Formula; Space group; Functional; Energy of formation [eV/atom]
BiCrS3; P4/mbm; ML-r²SCAN+rVV10; -0.63
MoGa6Al7Sb6As7F; R3; ML-r²SCAN+rVV10; -0.34